Surrogate-model predictions for known or invented materials (not calculations):

Calculations on W vacancy (Va_{W}) diffusion in VSnW2 [I-4m2] (path: the easiest) with ML-r²SCAN on a learned potential's paths yield an activation energy for migration of 2.69 eV.

Calculations on Cl vacancy (Vac_{Cl}) diffusion in KHg5Cl11 [C2/m] (ion charge: -1, path: the easiest) with ML-r²SCAN+rVV10 on a learned potential's paths yield an activation energy for migration of 0.65 eV.

With ML-HSE06 on a learned potential's paths, we obtain for Se vacancy (Vac_{Se}) diffusion in SSe [Pnma] (ion charge: -2, path: the easiest) an activation energy for migration of 0.73 eV.

Calculations on interstitial Lu (Lu_{i}) diffusion in Lu3TaO7 [P-1] (ion charge: 2, path: the easiest) with ML-HSE06 on a learned potential's paths yield an activation energy for migration of 1.33 eV.